Within ML-r2SCAN, a-SiO2/(Ta,La)Ox/a-HfO2 (Ta:La = 75:25 in the interlayer) (remark: a learned potential made the glass; this method failed a lab check; the HfO2 is largely crystalline) is found to have a Vth shift of -0.26 V.

Sc2TeS5(1 0 1) (space group Pmmn) was studied in ML-r²SCAN+rVV10, where its ionization energy equals 5.8 eV.

Na4MgMoN4 (space group I222) was studied in ML-r2SCAN, where its estimated band-gap energy equals 2.3 eV.

HgB2Se4 (space group Fd-3m) was studied in ML-r2SCAN, where its electronic contribution to the dielectric constant from r2SCAN equals 10.

Ta3WSe2S6 (space group Fmmm) was studied in ML-rev-vdW-DF2, where its heat of formation equals -0.9 eV per atom.

Within ML-r2SCAN, TaMo (space group Fd-3m) is found to have an electron-phonon resistivity at 300 K of 6 μΩ-cm.

Se4H6P2O (space group Fdd2) was studied in ML-r²SCAN+rVV10, where its CBM effective mass equals 1.0 m0.

Palladium vacancy (V_Pd) diffusion in K2Pd3S4 (space group Fmmm) (ion charge: 2, path: the easiest) was studied in ML-r²SCAN+rVV10 on a learned potential's paths, where its activation energy for migration equals 1.1 eV.

Within ML-r²SCAN+rVV10, Si0.62Mg0.25B0.13O0.99N0.46 glass (remark: a learned potential made the glass) is found to have a formation energy relative to the pure elements of -2.3 eV per atom.

Within ML-r²SCAN+rVV10, the MgB-ended MgB2(10−14)/TiAl(101) interface (remark: this method failed a lab check) is found to have a W_sep of 2.8 J/m2.

a film of cubic Fe(110) on hexagonal WSe2(0001) was studied in ML-r²SCAN+rVV10 with HSE06 band edges (remark: this method failed a lab check), where its n-SBH equals 0.6 eV.

Within ML-r²SCAN+rVV10, the LiYF4(101)/Rh(001) interface (remark: this method failed a lab check) is found to have a W_sep of 0.6 J/m2.

Lu5Si3 on 4H-SiC(000-1) was studied in ML-r²SCAN with HSE06 band edges (remark: this method failed a lab check), where its n-SBH equals 1.3 eV.

Within ML-r²SCAN+rVV10, a neutral gold vacancy (V_Au) in AuPb5Te8 (space group P-42m) (Au-rich) is found to have a defect formation enthalpy ΔHf of 0.5 eV.

Within ML-r²SCAN+U, Gd2W4O15 (space group P2_1/c) is found to have a CBM effective mass of 7 m0.

Al2O3–TeO2–Ga2O3 glass (53.2 mol% Al2O3, 41.3 mol% TeO2, 5.6 mol% Ga2O3) was studied in ML-r2SCAN (remark: a learned potential made the glass), where its low-frequency dielectric constant equals 11.

Zr3Si2 on H-terminated diamond(111) was studied in ML-r2SCAN, where its γ_int equals 0.9 J/m2.

Within ML-r²SCAN with HSE06 band edges, Cu on Zn's site in Zn2P2O7 (space group C2/c) (in the growth that favours it most) (remark: further charges may be stable) is found to have a defect formation energy at mid-gap of 0.1 eV.

C7H8BNO2 (space group P2_12_12_1) was studied in ML-r²SCAN+rVV10, where its B0 equals 14 GPa.

Within ML-r2SCAN, Ti3Au in contact with AlGaN2(000-1) is found to have a γ_int of -0.6 J/m2.

B0.4Si0.36Al0.24O1.53N0.1 glass was studied in ML-r²SCAN+rVV10 (remark: a learned potential made the glass), where its modulus of elasticity equals 60 GPa.

Within ML-r2SCAN, ScIr2Al(0 0 1) (space group P4/mmm) is found to have an electron work function of 2.8 eV.

Hf3Zn3P2N4 (space group R-3) was studied in ML-r2SCAN, where its mh* equals 0.4 m0.

amorphous Ti86Sc14 oxynitride with 56% N was studied in ML-r2SCAN (remark: a learned potential made the glass), where its low-frequency dielectric constant equals 35.

Within ML-PBEsol, HfRuIr2(1 1 0) (space group P4/mmm) is found to have a surface energy per unit area of 2.9 J/m2.

Within ML-r²SCAN+rVV10, La3BaPO (space group P2_1/m) is found to have a heat of formation of -1.6 eV per atom.

Within ML-HSE06, a native fluorine interstitial (F_i) in AgCrO3F (space group C2/m) (remark: further charges may be stable) is found to have a (0/-1) thermodynamic transition level above the valence band edge of 1.2 eV.

BiIr2O7(1 1 -3) (space group C2/c) was studied in ML-r2SCAN, where its electron work function equals 6.2 eV.

NaSc3Sb4Mo2O19 (space group P2_1/c) was studied in ML-HSE06, where its estimated band-gap energy equals 2.1 eV.

Within ML-r2SCAN, Y3RhPd (space group P-1) is found to have a B0 of 72 GPa.

Within ML-r²SCAN+D3, Te61Ge19Se15Si5 glass (remark: a learned potential made the glass) is found to have an energy of formation (E_form) of 0.0 eV per atom.

Al2O3-GeO2 glass (molar ratio 62.6:37.4) was studied in ML-HSE06 (remark: a learned potential made the glass), where its estimated E_gap (incl. tail states) equals 4.9 eV.